Estimated by a model fitted to DFT

Compound	Case	Method	Remark	Location of ε(-1/-2) above the valence band edge [eV]
polar orthorhombic HfO2	V_Hf-V_Hf pair	surrogate HSE06	shallow levels aren't counted	1.69